Surrogate-model predictions for known or invented materials

ML-DFT-HSE06 run on Ra₅Ga₆O₁₄(001) slab in P2₁/c, from the bulk band edges finished: ionization energy = 5.65 eV
ML-DFT-HSE06 run on CaY₂Th₂Se₈(0001) slab in R3̄m, from the bulk band edges finished: ionization energy = 6.74 eV
ML-DFT-HSE06 run on NaNb₂VSe₄(102) slab in P2₁/c, from the bulk band edges finished: ionization energy = 4.20 eV
ML-DFT-HSE06 run on K₄BaSi₃O₉(010) slab in Ama2, from the bulk band edges finished: ionization energy = 4.84 eV